Q: What does ML-r²SCAN and HSE06 give for GaNiGd3S7 (space group #173)?
A: The max. longitudinal piezo coefficient d is 12.0 pC/N.

Task: estimate the ML-r2SCAN result for NbTaLi2O6 (space group #99).
Answer: max. longitudinal piezo coefficient d 24.7 pC/N

Q: What does ML-r²SCAN+rVV10 and r²SCAN give for TaTlOBr4 (space group #5)?
A: The max. longitudinal piezo coefficient d is 19.6 pC/N.

Task: estimate the ML-r2SCAN result for NbRaO2N (space group #99).
Answer: max. longitudinal piezo coefficient d 65.1 pC/N

Task: estimate the ML-r²SCAN and HSE06 result for WMgYKO6 (space group #4).
Answer: max. longitudinal piezo coefficient d 3.5 pC/N

Task: estimate the ML-r2SCAN result for RbZn2BO3Br2 (space group #155).
Answer: max. longitudinal piezo coefficient d 2.4 pC/N

Q: What does ML-r2SCAN give for RbTi3O19As5 (space group #8)?
A: The max. longitudinal piezo coefficient d is 5.1 pC/N.

Task: estimate the ML-r2SCAN result for Al2Ba2Si2GeO11 (space group #1).
Answer: max. longitudinal piezo coefficient d 7.4 pC/N

Task: estimate the ML-r2SCAN result for Ti2LaNaO6 (space group #26).
Answer: max. longitudinal piezo coefficient d 50.4 pC/N

Task: estimate the ML-r2SCAN result for SrH2TeO2F4 (space group #31).
Answer: max. longitudinal piezo coefficient d 8.9 pC/N

Q: What does ML-r2SCAN give for SnTiZr2O8 (space group #3)?
A: The max. longitudinal piezo coefficient d is 8.7 pC/N.

Task: estimate the ML-r2SCAN result for NdNaGe2O6 (space group #26).
Answer: max. longitudinal piezo coefficient d 2.4 pC/N